Gd₁₂BiTa₃O₂₈ in No. 12 was studied in ML-r2SCAN, where its static permittivity equals 23.1. KCaTiCl₆ in No. 15 was studied in ML-r²SCAN+U+rVV10 and HSE06, where its static permittivity equals 5.92. Within ML-r²SCAN and r²SCAN+rVV10, AgBi5S8 in C2/m is found to have a static permittivity of 59.7. Within ML-r²SCAN0, Li3Ca2Hf7NbO19 in P4/mmm is found to have a static permittivity of 24.8. Within ML-r²SCAN+U, with HSE06's ε∞, NiHf(BO₃)₂ in No. 148 is found to have a static permittivity of 11.0. Within ML-r²SCAN+rVV10 and HSE06, CsTl₂BrF₂ in No. 11 is found to have a static permittivity of 11.5. SrSbO₂N in No. 148 was studied in ML-r²SCANh, where its static permittivity equals 12.2. Cs2NaAsCl6 in Fm-3m was studied in ML-r²SCAN and r²SCAN+rVV10, where its static permittivity equals 8.8.